Approximate values: calculated results with some random noise added.

The value we adopt for the approximate r²SCAN impurity energy at the interface relative to the Si interior of interstitial fluorine at the interface of Si₀.₇₅Ge₀.₂₅ grown on (001)-oriented silicon (0.84×10¹⁴/cm²) (remark: the alloy is an ordered stand-in) is about -0.05 eV.
Using approximate PBE0, we find that the binding energy Eb (positive = bound) for V(O)× + V(Zr)′′′′ → (V(O)–V(Zr))′′′′ for the (V(Zr)–V(O)) defect complex in HfZrO₄ (Pc, monoclinic, compositionally ordered alloy) (remark: v_Zr can rearrange into a lower defect) is about 0.62 eV.
This section concerns migration of the vanadium interstitial in orthorhombic Si₂N₂O (Cmc2₁, orthorhombic, +2 charge state, unpaired electrons: 3), whose migration energy (Em) parallel to [0 0 1] in approximate r²SCAN is 0.84 eV.
Property: interfacial work of separation; system: cubic PdSb₂(100)/hexagonal WC(101̄0); approximate r2SCAN+rVV10 value: 2.02 J/m^2.
The binding energy Eb (positive = bound) for Hf(Al)′ + Sc(Al)× → (Hf(Al)–Sc(Al))′ that approximate PBE0 assigns to Hf on Al's site next to Sc on Al's site in wurtzite AlN (P63mc) is 0.79 eV.
Property: E_rel of an interstitial in bulk Si vs. the main interface site; system: nitrogen occupying the silicon site at the interface of GaP grown on (001)-oriented silicon (1.69×10¹⁴/cm²) (remark: another sort of site lies lower); approximate r²SCAN value: about 0.3 eV.
If you need the metastable transition level ε(0/1-) measured from the VBM for the (Si(C)–P(C)) defect complex in cubic diamond (C), approximate r²SCAN gives 4.08 eV.
